Rough figures, taken from calculations and perturbed at random.

Question: For the ($\mathrm{P_{Ge}}$–$\mathrm{Sb_{Si}}$) defect complex in zincblende GeSi (alloy in an ordered configuration), what is the binding energy (($\mathrm{P_{Ge}}$–$\mathrm{Sb_{Si}}$)[+1] formed from $\mathrm{P_{Ge}}$[+1] + $\mathrm{Sb_{Si}}$[+1] + e⁻, positive if bound) in approximate HSE06? Answer: about 0.19 eV.
This section concerns the ($\mathrm{Ag_{Zn}}$–$\mathrm{S_{O}}$) defect complex in OZn, whose metastable (+3/+2) thermodynamic transition level above the valence band edge in approximate HSE06 is 1.36 eV.
Checked the approximate r2SCAN+rVV10 with HSE06 band edges CBO (WSTe − PdS$_{2}$) for a vertical WSTe/PdS$_{2}$ heterostructure of monolayers and got about 1.16 eV.
The predicted binding energy (E$_{F}$ at the VBM, positive if bound) for P on Se's site next to a vacancy of W in 2H-WSe2 (P63/mmc) (remark: P_Se–v_W(+1) can rearrange into a lower defect; P_Se–v_W can rearrange into a lower defect), using approximate HSE06, is 0.60 eV.
For a system consisting of Sb_N at the Al$_{0.25}$Ga$_{0.75}$N/GaN(0001) interface (2.85×10¹⁴ cm⁻²), the approximate HSE06 interface segregation energy with respect to a bulk-like site in Al$_{0.25}$Ga$_{0.75}$N is -0.48 eV.
Approximate HSE06 (VASP, unrelaxed, k points: 2, spin orbit: False) puts the n-SBH change for Sb for Si in the film (site 1, with 1 Ti and 3 Si as neighbours) at a contact of amorphous Ti0.50Si0.50 on Si, sample 4 at about -0.2 eV.
As for crystalline W deposited on a-Al$_{2}$O$_{3}$, interfacial oxygen 7 nm⁻² (remark: a learned potential made the glass), the W$_{sep}$ (unrelaxed) with approximate r2SCAN comes out at 1.91 J/m2.
The predicted energy of segregation from the silicon interior to the interface for Cl as an interstitial at the interface of Si0.75Ge0.25 on Si(110) (1.19×10¹⁴ per cm²) (remark: the alloy is an ordered stand-in), using approximate HSE06, is -0.1 eV.
For the energy of the substitutional solute in the first atomic layer on the Ge side, relative to the primary interface site of the Ge/Si(110) heterojunction with Cl incorporated interstitially at the interface (1.59×10¹⁴ cm⁻²) (remark: another sort of site lies lower), approximate r2SCAN yields about -0.09 eV.
Approximate r2SCAN puts the interface segregation energy with respect to a bulk-like site in Al$_{0.25}$Ga$_{0.75}$N for B_Al or B_Ga at the Al$_{0.25}$Ga$_{0.75}$N/GaN(0001) interface (0.71×10¹⁴ cm⁻²) at 0.02 eV.
With exchange and correlation described by approximate r2SCAN, the E$_{mig}$ for 3D diffusion for interstitial Hf diffusion in AsB (F$\bar{4}$3m, #216, zinc-blende, q=0) is 2.41 eV.
